A fitted model's guesses.

crystal & space group & functional & remark & result \\
\hline
73.1Ga2O3·12In2O3·14.8SiO2 glass & - & ML-r2SCAN+rVV10 & a learned potential made the glass & energy of formation ΔE_f -2.06 eV/atom \\
C18 In17 S1 Zr36 & P-6m2 & ML-r2SCAN & - & bulk modulus B 127 GPa \\
stack of two NiTeS3 monolayers & - & ML-r2SCAN+rVV10 & this method failed a lab check & work of adhesion (W_ad) 0.374 J m⁻² \\
Cl6 Tl1 V2 & C2/m & ML-r2SCAN+U+rVV10 & - & estimated energy band gap 0.00 eV \\
Cs1 F4 & P21/c & ML-r2SCAN & - & ΔH_f -1.28 eV/atom \\
Al3 Au3 Se8 & Cmmm & ML-r2SCAN & - & electrical resistivity at 300 K 88 μΩ-cm \\
Cu1 P1 Pd1 Se3 & P21 & ML-HSE06 & - & high-frequency relative permittivity 11.2 \\
amorphous Hf55In29Sr16 oxide & - & ML-r2SCAN+rVV10 & a learned potential made the glass & mass density 7.82 g/cm3 \\